Surrogate-model predictions

Zn(10-10) covered by HfRu(111) was studied in surrogate r²SCAN+rVV10, where its work of interfacial separation equals 3.68 J/m^2.
Within surrogate r²SCAN+rVV10, the interface between Ni(111) and BaO(110) (remark: this method failed a lab check: a work of adhesion's change between two substrates) is found to have a work of separation (WoS) of 1.28 J/m^2.
Within surrogate r²SCAN+rVV10, BaAg5(0001) covered by BaMoO3(111) is found to have a work of interfacial separation of 1.93 J/m^2.
Within surrogate r²SCAN+rVV10, cubic C(111) covered by AlSb(110) is found to have a work of interfacial separation of 3.28 J/m^2.
Within surrogate r²SCAN+rVV10, CdF2(110) covered by TiC(100) (remark: this method failed a lab check: work of separation) is found to have a work of interfacial separation of 1.26 J/m^2.
Within surrogate r²SCAN+rVV10, In(110) covered by NbAs(101) is found to have a work of interfacial separation of 1.86 J/m^2.
SrTl(111) covered by Ho(0001) was studied in surrogate r²SCAN+rVV10, where its work of interfacial separation equals 1.82 J/m^2.
Within surrogate r²SCAN+rVV10, ZnPdF6(0001) covered by BaCu2Se2(001) is found to have a work of interfacial separation of 2.49 J/m^2.